crystal & space group & functional & electron effective mass along c [mₑ] \\
\hline
CaMg3SnP4 & I41/a & ML-r²SCAN & 0.7 \\
Ba$_2$PO$_4$Cl & Ama2, #40 & ML-r²SCAN & 0.5 \\
potassium iron gallium oxide K$_3$Fe$_2$GaO$_6$ & P2$_1$, #4 & ML-r²SCAN & 14 \\
FeCoNaCaO$_6$ & Cm, #8 & ML-r2SCAN+U & 1.8 \\
ZnNdAsO & R$\bar{3}$m, #166 & ML-r²SCAN & 1.6 \\
Si$_2$OS$_3$ & Pma2, #28 & ML-r²SCAN & 1.0 \\
titanium tantalum oxide TiTa$_3$O$_6$ & R$\bar{3}$, #148 & ML-r²SCAN & 5 \\
barium zirconium molybdenum nitride Ba$_2$ZrMo$_2$N$_6$ & R$\bar{3}$m, #166 & ML-r²SCAN & 1.6 \\
AlB$_3$O$_6$ (aluminium metaborate) & Pca2$_1$, #29 & ML-r²SCAN & 0.7 \\
rubidium manganese scandium selenide Rb$_3$MnSc$_3$Se$_8$ & R$\bar{3}$m, #166 & ML-r2SCAN+rVV10 & 2.3 \\
cadmium zinc fluoride CdZnF$_4$ & I4$_1$/amd, #141 & ML-r²SCAN & 0.4 \\
BaCuVO4(OH) & P212121 & ML-r²SCAN & 12 \\
Li2ThWN4 & Pc & ML-r²SCAN & 1.3 \\
KAl(GaH4)4 & Fddd & ML-r²SCAN & 1.0 \\
potassium sodium beryllium fluoride KNaBe$_2$F$_6$ & C2/c, #15 & ML-r2SCAN+rVV10 & 0.6 \\
LiCl (lithium chloride) & P6$_3$/mmc, #194 & ML-r2SCAN+rVV10 & 0.5 \\